amorphous Si84Ta12Sr4 oxynitride with 39% N by ML-DFT-r2SCAN (remark: a learned potential made the glass) -> energy of formation (E_form) -2.1 eV/atom
TaRuOsIn intermetallic (F-43m) by ML-r2SCAN, quasi-harmonic to first order -> αV/3 at 300 K (r2SCAN) 6 ppm/K
Mn24Co5 intermetallic (P1), migration of the cobalt vacancy, path: the easiest by ML-r2SCAN on a learned potential's paths -> migration energy ΔEm 1.3 eV
Y2Ti10Fe3B10 (C2/m) by ML-DFT-r2SCAN -> G 117 GPa
SiLaAlOx glass (Si:La:Al = 69:16:15) by an ML model of a learned potential -> density 3.0 g/cc
NaSi2CrS6 (C2/c), evaluated at temperature T = 300 K by ML-DFT-r2SCAN -> kL (no isotope scattering) 2.7 W m⁻¹ K⁻¹
SrMg2Bi2(0001) (P-3m1) on a BaTiO3(110) (P4mm) substrate by ML-r2SCAN+rVV10 (remark: this method failed a lab check) -> W_sep 1.1 J/m2
BaSi6ON8 (Imm2), germanium on the silicon site (Ge_Si) by ML-r2SCAN with HSE06 band edges (remark: further charges may be stable) -> (0/−) defect level above the top of the valence band 4.7 eV
rubidium rhodium fluoride (Rb3RhF6) (Fm-3m) by ML-r2SCAN+rVV10 -> electron effective mass 3 m_0
Mn (P4132), single aluminum impurity atom by ML-DFT-r2SCAN -> heat of solution ΔH_sol from the pure element -0.7 eV
magnesium zinc selenide (MgZnSe2) (P-4m2) by ML-r2SCAN and r2SCAN+rVV10 -> static relative permittivity 8
lanthanum vanadium oxide (LaVO4) (I41/a), magnesium on the lanthanum site (Mg_La) by ML-DD-RSH-CAM (remark: further charges may be stable) -> (+/0) defect level above the top of the valence band 1.3 eV
Ba3As4 (Fdd2) by ML-r2SCAN+rVV10 -> G 20 GPa
strontium hafnium oxide (SrHf2O6) (P-31m), migration of the strontium interstitial, ion charge: 2, path: the easiest by ML-r2SCAN on a learned potential's paths -> migration energy ΔEm 1.0 eV
CuYP2Se6 (P-31c), yttrium vacancy (V_Y), optimal growth conditions for forming the defect by ML-r2SCAN+rVV10 with HSE06 band edges (remark: further charges may be stable) -> formation energy (EF = Eg/2) 0.7 eV
titanium copper boride (Ti5Cu4B8) (Immm) by ML-r2SCAN, quasi-harmonic to first order -> αV/3 at 300 K (r2SCAN) 8 ppm/K